# Estimates from a network trained on simulations for materials that may not exist (not calculations)

Calculations on barium incorporated on the cesium sublattice (BaCs) in CdCs4Sb2 (space group R-3m) with ML-HSE06 (remark: further charges may be stable) yield a transition level above valence band (+1/0) of 1.30 eV.
With ML-r²SCAN with HSE06 band edges, we obtain for interstitial S in PbZnS2 (space group Pmc21) (remark: further charges may be stable) a transition level above valence band (+1/0) of 0.39 eV.
With ML-r²SCAN with HSE06 band edges, we obtain for a beryllium vacancy defect (VBe) in BeMnCaP2 (space group P3m1) (remark: further charges may be stable) a transition level above valence band (+1/0) of 0.08 eV.
Calculations on arsenic on the indium site (AsIn) in InAsO4 (space group Cmcm) with ML-HSE06 (remark: further charges may be stable) yield a transition level above valence band (+1/0) of 1.76 eV.
With ML-HSE06, we obtain for vanadium incorporated on the magnesium sublattice in Mg2CaN2 (space group P-3m1) (remark: further charges may be stable) a transition level above valence band (+1/0) of 2.51 eV.
Calculations on the hydrogen interstitial (H_i) in Mo4La3O16Br (space group P-1) with ML-r²SCAN with HSE06 band edges (remark: further charges may be stable) yield a transition level above valence band (+1/0) of 2.73 eV.
Calculations on the iron interstitial (Fe_i) in WZnO3F2 (space group Cmcm) with ML-r²SCAN with HSE06 band edges (remark: further charges may be stable) yield a transition level above valence band (+1/0) of 4.45 eV.
With ML-HSE06, we obtain for tellurium on the cadmium site (TeCd) in ordered CdTe0.5S0.5 (space group Cm) (remark: further charges may be stable) a transition level above valence band (+1/0) of 0.58 eV.
With ML-HSE06, we obtain for N on C's site in CN (space group P63mc) (remark: further charges may be stable) a transition level above valence band (+1/0) of 3.17 eV.
Calculations on interstitial H in LuNbO4 (space group C2/c) with ML-DD-RSH-CAM (remark: further charges may be stable) yield a transition level above valence band (+1/0) of 4.59 eV.
With ML-r²SCAN with HSE06 band edges, we obtain for an oxygen self-interstitial (O_i) in WMgO4 (space group P2/c) (remark: further charges may be stable) a transition level above valence band (+1/0) of 1.40 eV.
With ML-r²SCAN+rVV10 with HSE06 band edges, we obtain for the hydrogen interstitial (H_i) in ordered Hg0.75Cd0.25S (space group Pmn21) (remark: further charges may be stable) a transition level above valence band (+1/0) of 0.86 eV.
With ML-HSE06, we obtain for germanium on the indium site (GeIn) in In2CdGeAs4 (space group I-42m) (remark: further charges may be stable) a transition level above valence band (+1/0) of 0.47 eV.
Calculations on carbon incorporated on the oxygen sublattice (CO) in orthorhombic RhLaO3 with ML-HSE06 (remark: further charges may be stable) yield a transition level above valence band (+1/0) of 0.86 eV.
Calculations on nitrogen incorporated on the oxygen sublattice (NO) in MgBaO2 (space group Cmcm) with ML-r²SCAN with HSE06 band edges (remark: further charges may be stable) yield a transition level above valence band (+1/0) of 1.20 eV.
Calculations on fluorine incorporated on the tellurium sublattice (FTe) in SiTeS (space group C2/m) with ML-r²SCAN+rVV10 with HSE06 band edges (remark: further charges may be stable) yield a transition level above valence band (+1/0) of 0.97 eV.
With ML-r²SCAN with HSE06 band edges, we obtain for a strontium self-interstitial (Sr_i) in SrCaSi (space group Pnma) (remark: further charges may be stable) a transition level above valence band (+1/0) of 0.80 eV.
With ML-r²SCAN with HSE06 band edges, we obtain for a phosphorus vacancy defect (VP) in TaSr2P3 (space group C2/c) (remark: further charges may be stable) a transition level above valence band (+1/0) of 1.19 eV.
Calculations on interstitial H in InO (space group I4/mmm) with ML-HSE06 (remark: further charges may be stable) yield a transition level above valence band (+1/0) of 1.60 eV.
Calculations on selenium incorporated on the chlorine sublattice (SeCl) in BeCl2 (space group Ibam) with ML-r²SCAN+rVV10 with HSE06 band edges (remark: further charges may be stable) yield a transition level above valence band (+1/0) of 1.59 eV.
With ML-r²SCAN+rVV10 with HSE06 band edges, we obtain for sulfur on the beryllium site (SBe) in Be3TeS2 (space group Fdd2) (remark: further charges may be stable) a transition level above valence band (+1/0) of 0.75 eV.
Calculations on the hydrogen interstitial (H_i) in VSr2N3 (space group C2/c) with ML-DD-RSH-CAM (remark: further charges may be stable) yield a transition level above valence band (+1/0) of 2.09 eV.
With ML-DD-RSH-CAM, we obtain for ytterbium incorporated on the lithium sublattice (YbLi) in antifluorite Li2O (remark: further charges may be stable) a transition level above valence band (+1/0) of 7.76 eV.
Calculations on vanadium incorporated on the carbon sublattice in C14H13NO7 (space group P21) with ML-r²SCAN with HSE06 band edges (remark: further charges may be stable) yield a transition level above valence band (+1/0) of 1.72 eV.